Machine-learning estimates, not calculations

formula  space group  system  theory  result
α-Al2O3  R-3c  complex of tin replacing an aluminum atom and an extra, interstitial sodium atom  estimated HSE06  charge-neutral pair binding energy 3.15 eV
monoclinic ZrO2  -  germanium substituting for zirconium next to a sodium interstitial  ML-HSE06  binding energy (positive if they attract) (between neutral defects) 1.82 eV